Machine-learned estimates follow: all values approximate what the named method would give, and none is a calculation or measurement. Some random noise has been added.

Entry for In on a host lattice site at the plane of contact between HfZn2 and Si(110) (remark: an idealized interface): ML-r2SCAN interfacial segregation energy = -1.62 eV.
The value we adopt for the ML-r2SCAN interfacial work of separation of Pd(001) bonded to rutile-type RuO2(100) with 12.0 atoms of O per square nanometre in between (remark: not checked against measurements) is about 1.2 J/m².
Using ML-HSE06, we find that the defect-defect binding energy for Cd on the Hf sublattice in the first coordination shell of the C_O substitutional defect in polar orthorhombic HfO2 (remark: all defects neutral) is about 1.9 eV.
In the ML-HSE06 description of one Zn atom in place of a host Ce atom with the Sc-on-Ce substitution as its nearest neighbour in fluorite CeO2, the neutral-pair binding energy (positive when the pair is more stable than its separate neutral parts) is 0.0 eV.
Result for the nearest-neighbour configuration of substitutional Re on the Si site and an interstitial Li atom in SiGe, ML-HSE06 level, neutral-state binding energy: about 1.5 eV.
ML-HSE06 predicts the complex binding energy (sum of the two neutral formation energies minus that of the neutral pair) for the nearest-neighbour pair of one Ta atom in place of a host Si atom and substitutional Re on the Ge site in SiGe, ordered as zinc blende (the real alloy is random) to be 2.5 eV.
This section concerns Br at a site normally held by Se immediately neighbouring an adsorbed Ru atom in monolayer WSe2, whose pair stabilization energy (energy saved by combining two neutral defects into a neutral complex) in ML-HSE06 is about 0.6 eV.
Modelling an interstitial Pt atom placed at the WGe2 (MoSi2 type)-on-Si(111) interface (remark: an idealized interface) with ML-r2SCAN, one finds that the segregation energy per dopant atom is -2.3 eV.
Modelling the TaNi2/Si(111) interface with the Te_Si substitutional defect (remark: an idealized interface) with ML-r2SCAN, one finds that the segregation energy (best interface site versus semiconductor bulk, negative values favour pile-up) is about -1.66 eV.
